Estimates, from a fitted model

Columns: ML-estimated static dielectric constant; ML-estimated shear modulus [gigapascals]; ML-estimated highest zone-center phonon frequency [cm⁻¹]; ML-estimated average volume per atom [Å³/atom]
bromine monochloride (BrCl): 4.0, 4.62, 414, 31
Be0.24Ca0.76O: 12, 71, 708, 12.5
AlCaTmO4: 15, 92, 749, 11.6
CoIrS3: 16, 67, 408, 15.4
NdSr4B3O10: 11, 38.4, 1312, 14.0
Ba0.91Sr0.09TiO3: 370, 75, 599, 12.8
Ga2Ba3Ge3O12: 10, 41.3, 872, 15.5
K2H4MnCr4O16: 7.0, 14.1, 1691, 13.5